crystal  space group  case  method  work function [eV]
intermetallic FePd2Pt  P-62m  (21-31) surface plane  ML-r2SCAN  4.9
intermetallic YScZn  Pnma  (102) surface plane  ML-r²SCAN+rVV10  3.3
intermetallic BaScPb  I4/mmm  (001) surface plane  ML-r2SCAN  1.9
intermetallic CeCuBi2  I4/mmm  (105) surface plane  ML-r²SCAN+rVV10  3.9
calcium copper silicide Ca3Cu7Si4  C2/m  (112) surface plane  ML-r2SCAN  3.6
Ta2Si9NiRu7  Pmmn  (101) surface plane  ML-r2SCAN  4.8
intermetallic Ta6Nb  R-3  (10-11) surface plane  ML-PBEsol  4.0
intermetallic RbAcCu3Pd  Cmc2_1  (111) surface plane  ML-r2SCAN  2.5
intermetallic Ba8RhPt2  C2/m  (601) surface plane  ML-r2SCAN  2.3
Ti2MoGe2  P4/mbm  (211) surface  ML-r2SCAN  4.3
LiSeSb2  I4/mmm  (103) surface plane  ML-r²SCAN+rVV10  4.3
intermetallic Sc3MgRh4  R-3m  (0001) surface plane  ML-r2SCAN  3.7
intermetallic Ca11Bi10  I4/mmm  (110) surface plane  ML-r2SCAN  3.8
intermetallic Mg3Pt3Zn4  Im-3m  (100) surface plane  ML-r2SCAN  3.8
Ta2SiAs3  P-4m2  (102) surface plane  ML-r2SCAN  4.7
Y6Sc6Ir10Pd5Rh3  Cm  (112) surface  ML-PBEsol  3.9
GdTh3  Pm-3m  (221) surface  ML-r2SCAN  3.3
aluminum iron cobalt silicide AlFe2CoSi3  Fmmm  (111) surface plane  ML-r2SCAN  4.6
Hf3C2S2  R-3m  (11-23) surface plane  ML-PBEsol  4.6
intermetallic Ba2PdAu3  Pmm2  (013) surface plane  ML-r2SCAN  2.9
tantalum molybdenum carbide Ta3Mo3C  Pmc2_1  (010) surface plane  ML-PBEsol  4.5
Dy2SiTe  I4_1/amd  (001) surface plane  ML-r²SCAN+rVV10  4.1
Li16Ca3AlRh4O24  P3m1  (10-12) surface  ML-r2SCAN  4.8
La4NbZnCu10Ge6  P4/mmm  (001) surface  ML-r2SCAN  2.7